# Estimates from a network trained on simulations for real and hypothetical materials (not first-principles results)

Q: What does ML-r²SCAN+rVV10 give for Cd1 Cl4 Sb1 [#1] (remark: without LO-TO splitting)?
A: The top zone-centre optical mode is 292 1/cm.

Task: estimate the ML-r²SCAN+rVV10 result for La2O3(0001) (P-3m1) covered by NdSe(100) (Fm-3m) (remark: this method failed a lab check).
Answer: work of separation (WoS) 0.9 J m⁻²

Q: What does ML-DFT (r2SCAN) give for Os1 Sb1 Se1 [#74]?
A: The heat of formation is -0.1 eV/atom.

Q: What does ML-DFT (r2SCAN) give for the (100) surface of P2SeO7 [Pa-3]?
A: The E_vac − E_VBM is 8.9 eV.

Task: estimate the ML-DFT (r2SCAN) result for indium in titanium at 850 K.
Answer: free energy of grain boundary segregation -0.2 eV

Q: What does ML-DFT (r2SCAN) give for Lu2Co3O7 [R-3m]?
A: The heat of formation is -2.2 eV/atom.

Task: estimate the ML-hybrid DFT (HSE06) result for CoSnF4 [C2].
Answer: estimated band-gap energy 4.3 eV

Q: What does ML-r²SCAN+U give for F6 Mo1 Ra1 [#148]?
A: The m_e* is 27 m₀.

Task: estimate the ML-DFT (r2SCAN) result for N1 P1 Ti3 [#63].
Answer: room-temperature resistivity 40 μΩ cm

Task: estimate the ML-DFT (r2SCAN) result for Al7 B1 N8 [#8].
Answer: B_0 215 GPa

Task: estimate the ML-DFT (r2SCAN) result for Bi3 K3 O18 Ti4 V2 [#3] (remark: without LO-TO splitting).
Answer: top zone-centre optical mode 897 1/cm

Task: estimate the ML-r²SCAN with HSE06 band edges result for Ni on the Ge site (Ni_Ge) in Ge1 Mg2 P4 Si1 [#82] (remark: further charges may be stable).
Answer: (1+/0) donor level above the valence band 0.4 eV

Q: What does ML-DFT (r2SCAN) give for Mg2 Pt1 Si1 [#194] (remark: without LO-TO splitting)?
A: The top zone-centre optical mode is 351 1/cm.

Task: estimate the ML-DFT (r2SCAN) result for Cu3 F22 Fr6 K3 O2 [#2].
Answer: hole mass 27 m₀

Task: estimate the ML-DFT (r2SCAN) result for a (110)-oriented surface of Al2 Ge2 O7 [#227].
Answer: E_vac − E_VBM 7.0 eV

Task: estimate the ML-HSE06 + SOC result for an AlP1−xSbx (x = 0.4375)/InxGa1−xP (x = 0.875) heterostructure grown on In0.375Al0.625As(001) (remark: this method failed a lab check).
Answer: conduction band step from AlP0.5625Sb0.4375 to In0.875Ga0.125P -0.3 eV

Task: estimate the ML-r²SCAN+U result for Ca2Mg(AlO3)2 [C2/m].
Answer: m_e* 0.5 m₀

Task: estimate the ML-DFT (r2SCAN) result for LaW on amorphous HfSiO4 (remark: a learned potential made the glass).
Answer: rigid work of separation 2.3 J m⁻²

Task: estimate the ML-r²SCAN+rVV10 with HSE06 band edges result for K(110) on a HfSiO4(101) substrate.
Answer: E_c − E_F at the interface 2.3 eV

Task: estimate the ML-DFT (r2SCAN) result for a (001)-oriented surface of Al4 Ca1 Rh2 [#8].
Answer: specific surface energy 1.2 J m⁻²

Q: What does ML-DFT (r2SCAN) give for the (011) surface of Sc2BC [Cmcm]?
A: The E_vac − E_F is 3.3 eV.

Q: What does ML-r²SCAN with HSE06 band edges give for Si on the N site (Si_N) in Mg4 N12 P6 S1 [#217] (remark: further charges may be stable)?
A: The (0/1-) acceptor level above the valence band is 4.0 eV.

Task: estimate the ML-DFT (r2SCAN) result for B3 H1 Mg1 N4 [#1].
Answer: B_0 97 GPa

Task: estimate the ML-DFT (r2SCAN) result for a neutral O vacancy defect (Vac_O) in Ga2O3 (gallium oxide) [#12] (O-rich regime).
Answer: defect formation enthalpy ΔH_f 4.6 eV